Learned estimates of DFT results for materials that may not exist

Within ML-r2SCAN meta-GGA, an O₄WZr(101) slab in I4₁/a, tetragonal is found to have an ionization energy of 4.37 eV.

Within ML-r2SCAN+rVV10 with HSE06 band edges, PbF₂(111) (fluorite structure) covered by Ag(111) is found to have an electron barrier of 2.25 eV.

Tl2Hg3Ga3Sn2As2Se12 in C2 was studied in ML-r2SCAN+rVV10, where its predicted band gap equals 0.08 eV.

Within ML-r2SCAN meta-GGA, Y3Fe6Co2Ni in R-3m is found to have a plasma frequency of 3.09 eV.

an InPr₃Te₂(102) slab in Fddd, orthorhombic was studied in ML-r2SCAN+rVV10, where its surface energy equals 0.77 J/m2.

The (130) surface of ScNiAl2 in Cmcm was studied in ML-r2SCAN meta-GGA, where its work function equals 4.06 eV.

Within ML-r2SCAN meta-GGA, a neutral Se vacancy (V_Se) in SeSn₃ in Cmcm, orthorhombic (Se-rich regime) is found to have a defect formation energy of 1.95 eV.

The interchange of one C atom and one O atom in CNb₂O in P6₃/mmc, hexagonal (charge: 0) was studied in ML-r2SCAN meta-GGA, where its energy to exchange two nearby atoms equals 0.24 eV.